Surrogate-model predictions

crystal; theory; remark; W_sep [J/m²]
monoclinic CoGe(110) on top of rhombohedral Al2O3(0001); ML-predicted r2SCAN+rVV10; this method failed a lab check: work of separation; 1.19
cubic ZnTe(111)B on top of cubic CuI(111)A; ML-predicted r2SCAN+rVV10; -; 0.71
hexagonal WC(10-11) on top of TaN(11-20) [P-6m2]; ML-predicted r2SCAN+rVV10; -; 4.46
cubic Pd3Sn(100) on top of tetragonal CuInSe2(101); ML-predicted r2SCAN+rVV10; this method failed a lab check: work of separation; 1.89
tetragonal MgAs4(100) on top of cubic KTaO3(110); ML-predicted r2SCAN+rVV10; -; 0.76
tetragonal SnO2(110) on top of orthorhombic BaH2(001); ML-predicted r2SCAN+rVV10; -; 1.53
R-3m KPrS2(10-14) on R-3m NaInS2(10-14); ML-predicted r2SCAN+rVV10; -; 0.5
P63mc InN(10-10) on Fm-3m CaS(100); ML-predicted r2SCAN+rVV10; -; 0.93